Surrogate-model predictions

We ran ML-predicted HSE06 on P occupying one Zn site as a nearest neighbour of the O vacancy in wurtzite ZnO and found that its binding energy associated with P_Zn(+3) + v_O(0) → P_Zn–v_O(+3) is -0.04 eV. When a complex of As at an O site and N at an O site in α-quartz SiO2 is calculated with ML-estimated HSE06, the energy released by the reaction As_O(+2) + N_O(+1) → As_O–N_O(+3) is 2.23 eV.